Rough figures, taken from calculations and perturbed at random

According to approximate HSE06, a pair made of Sr incorporated on the Hf sublattice and Ti incorporated on the Hf sublattice in m-HfO2 has a pair binding energy (isolated defects minus complex) for (Sr_Hf–Ti_Hf)²⁻ formed from Sr_Hf²⁻ + Ti_Hf⁰ of 0.57 eV. According to approximate HSE06, a pair made of Ga incorporated on the Si sublattice and S incorporated on the C sublattice in 4H-SiC has a pair binding energy (isolated defects minus complex) for (Ga_Si–S_C)⁰ formed from Ga_Si⁻ + S_C⁺ of 0.76 eV. According to approximate HSE06, a pair made of B incorporated on the Al sublattice and a N vacancy in wurtzite AlN (remark: B_Al–v_N can rearrange into a lower defect) has a pair binding energy (isolated defects minus complex) for (B_Al–V_N)⁺ formed from B_Al⁰ + V_N⁺ of 1.15 eV. According to approximate HSE06, C on Ga's site next to S on N's site in wurtzite GaN [P63mc] (remark: the host may rearrange around C_Ga–S_N(0)) has a pair binding energy (isolated defects minus complex) for n-type limit, EF = Ec of 1.34 eV. At the approximate HSE06 level, a pair made of Nb incorporated on the Ti sublattice and Y incorporated on the Ti sublattice in anatase TiO2 shows a pair binding energy (isolated defects minus complex) for neutral pair from neutral constituents of 3.04 eV. According to approximate HSE06, a pair made of Al incorporated on the Ga sublattice and a Ga vacancy in monoclinic Ga2O3 (remark: Al_Ga–v_Ga(+1) can rearrange into a lower defect; Al_Ga–v_Ga can rearrange into a lower defect; v_Ga(+2) can rearrange into a lower defect; the host may rearrange around v_Ga(+2); v_Ga can rearrange into a lower defect) has a pair binding energy (isolated defects minus complex) for Fermi level at the host's own trapped hole's level of -0.84 eV. At the approximate HSE06 level, a pair made of Ca incorporated on the Al sublattice and N incorporated on the O sublattice in alpha-Al2O3 [#167] shows a pair binding energy (isolated defects minus complex) for (Ca_Al–N_O)²⁻ formed from Ca_Al⁻ + N_O⁻ of -1.15 eV. At the approximate HSE06 level, a pair made of N incorporated on the O sublattice and an O vacancy in cubic Y2O3 shows a pair binding energy (isolated defects minus complex) for (N_O–V_O)²⁻ formed from N_O⁻ + V_O⁻ of -0.19 eV.